Approximate values from a learned model for possibly hypothetical materials (not simulated directly):

When MgRhB in Fddd is calculated with ML-DFT-r2SCAN, the plasma energy ħω_p is 2.4 eV.

When Dy on Hg's site in HgCd3Te4 in I-42m (in the growth that favours it most) is calculated with ML-r2SCAN+rVV10 with HSE06 band edges (remark: further charges may be stable), the energy of defect formation with the Fermi level at the gap centre is 1.1 eV.

When TiN(100)/WS2 monolayer is calculated with ML-r2SCAN+rVV10 with HSE06 band edges (remark: this method failed a lab check), the electron barrier height is 0.1 eV.

When the (100) surface plane of LaAlO3 in C2/m is calculated with an ML model of the study of adsorption in HSE06 (starting from r2SCAN's structures), the fluorine adsorption energy calculated with the HSE06 hybrid functional is 1.7 eV.